At the ML-DFT-r2SCAN level, amorphous SiO₂ with a crystalline Os₃Y metal gate (remark: a learned potential made the glass; this method failed a lab check) shows a gate electrode EWF of 3.59 eV.
At the ML-r²SCAN+rVV10 level, CsK₂Zn₂Cl₇ (I4/mmm, No. 139) shows an effective mass of electrons of 0.47 mₑ.
According to ML-DD-RSH-CAM, Mg on La's site in La2TiO5 (Pnma) (remark: further charges may be stable) has a transition level ε(1-/0) measured from the VBM of 2.03 eV.
At the ML-DFT-r2SCAN level, the CdTe(110)–Ca interface shows an interfacial energy γ of -3.73 J/m2.
At the ML-DFT-r2SCAN level, amorphous Nb₄₅Ge₃₁Se₂₄ (at.%) (remark: a learned potential made the glass) shows an ε(0) of 18.4.
At the ML model of an optimally tuned hybrid with spin-orbit coupling level, C₆H₇N₃ (Pm, No. 6) shows an estimated band-gap energy of 6.29 eV.
At the ML-HSE06 with spin–orbit coupling level, the GaAs₀.₆₂₅P₀.₃₇₅/Zn₀.₃₇₅Mg₀.₆₂₅Se heterojunction on a (001) InP substrate (remark: this method failed a lab check) shows a hole barrier from GaAs₀.₆₂₅P₀.₃₇₅ into Zn₀.₃₇₅Mg₀.₆₂₅Se of 1.46 eV.
At the ML-r²SCAN with hybrid band edges level, a 1L WSe₂ channel with an amorphous Y₀.₆La₀.₄O₁.₅ dielectric (remark: a learned potential made the glass; this method failed a lab check) shows an electron barrier height of 2.94 eV.
According to ML-r²SCAN and r²SCAN+rVV10, Pb₄H₃Cl₄O₄Rb (P1̄, No. 2) has a static relative permittivity of 17.7.
At the ML-DFT-r2SCAN level, the (210) surface of Ra2SiO4 (P213) (from the bulk band edges) shows an ionisation energy of 4.54 eV.
According to ML-HSE06 with spin–orbit coupling, In0.3125Al0.6875P/In0.125Al0.875As0.125P0.875 on InP(001) (remark: this method failed a lab check) has a hole barrier from In₀.₃₁₂₅Al₀.₆₈₇₅P into In₀.₁₂₅Al₀.₈₇₅As₀.₁₂₅P₀.₈₇₅ of -0.02 eV.
According to ML-r²SCAN+rVV10, Ti₆Ni₂₃ (Fm3̄m, No. 225) has a bulk modulus K of 217 GPa.